According to ML-r2SCAN, trichromium silicide/InAlAs2(001) has an interface energy of 2.03 J m-2.
According to ML-r2SCAN, copper/gallium antimonide (110) has an interface energy of 0.91 J m-2.
According to ML-r2SCAN, tungsten monoboride/O-terminated diamond(110) has an interface energy of -0.24 J m-2.
According to ML-r2SCAN, PtGa2 on GaN(10-10) has an interface energy of 1.44 J m-2.
At the ML-r2SCAN level, VCoSi on GaAs(001) shows an interface energy of 1.84 J m-2.
According to ML-r2SCAN, zirconium diboride/silicon(111), with segregated Pt has an interface energy of 0.98 J m-2.
At the ML-r2SCAN level, Ti3Cu4 on InGaP2(001) shows an interface energy of -0.85 J m-2.
At the ML-r2SCAN level, AuCu3/diamond(110) shows an interface energy of 4.53 J m-2.
At the ML-r2SCAN level, Zr2Si on BAs(001) shows an interface energy of 0.63 J m-2.
At the ML-r2SCAN level, LaNi3/germanium(111) shows an interface energy of -0.98 J m-2.
According to ML-r2SCAN, VRh on AlAs(001) has an interface energy of 0.49 J m-2.
According to ML-r2SCAN, PdZn/InGaP2(001) has an interface energy of 0.85 J m-2.